Estimates for ideal, clean interfaces

surrogate r2SCAN+rVV10 predicts that a monoclinic Pd₇Se₂(001)/rhombohedral Bi₂Te₃(0001) junction (remark: this method failed a lab check: work of separation) has a work of separation of 1.02 J m⁻².